Values estimated by a neural network (not calculations).

Compound & Space group & Theory & Unscreened plasma energy of the conduction electrons [eV] \\
\hline
Cu7 Ni1 Sb2 Sn2 & No. 1 & ML-r²SCAN & 4.95 \\
Ni1 Pt1 Ru2 & No. 136 & ML-r²SCAN & 5.80 \\
Ba1 Pd6 Sb2 & No. 123 & ML-r²SCAN & 3.84 \\
TiRuSi & Ima2 & ML-r²SCAN & 1.84 \\
Pt3 S8 Sr1 Y3 & No. 166 & ML-r2SCAN+rVV10 & 2.14 \\
B7 Be1 Mg4 & No. 187 & ML-r²SCAN & 6.05 \\
P3 S1 Si4 Sn4 Y4 & No. 1 & ML-r2SCAN+rVV10 & 3.14 \\
Cu2 Fe3 Zn2 & No. 12 & ML-r²SCAN & 6.00 \\
Au2 Ga1 In2 & No. 71 & ML-r²SCAN & 7.62 \\
Fr3 In1 & No. 59 & ML-r2SCAN+rVV10 & 1.62 \\
Cu2 Ga2 Ti1 & No. 129 & ML-r²SCAN & 4.48 \\
Ir1 Sb2 Ti4 & No. 140 & ML-r²SCAN & 1.77 \\
As1 Co1 Mo1 & No. 62 & ML-r²SCAN & 1.97 \\
YNi2Sn3 & P6/mmm & ML-r²SCAN & 4.27 \\
La2 Li3 P4 Zn1 & No. 115 & ML-r²SCAN & 3.34 \\
LaMg2Sb2 & Cmcm & ML-r2SCAN+rVV10 & 3.54 \\